Properties predicted by machine learning for known or invented materials (not first-principles results)

crystal & space group & functional & remark & result \\
\hline
Rh$_2$CuS$_4$ & Fd$\bar{3}$m, #227 & ML-DFT (r2SCAN) & - & room-temperature resistivity 196 uOhm cm \\
In$_{0.1875}$Ga$_{0.8125}$As/AlAs interface, strained to In$_{0.4375}$Al$_{0.5625}$As (001) & - & ML-HSE06 + spin-orbit coupling & this method failed a lab check & valence band step from the second layer to the first layer 0.52 eV \\
Co$_{15}$Ti$_5$Hf$_6$Tm$_4$ & P$\bar{3}$m1, #164 & ML-DFT (r2SCAN) & - & shear elastic modulus 76 GPa \\
Ni$_3$Si contact on O-terminated diamond(100) & - & ML-r²SCAN with HSE06 band edges & this method failed a lab check & E$_c$ − E$_F$ at the interface 3.31 eV \\